# Surrogate-model predictions for materials that may not exist

We ran ML-r²SCAN on ordered Mg0.25Zn0.75O(001) (P2/m) (from the bulk band edges) and found that its ionisation energy is 5.86 eV.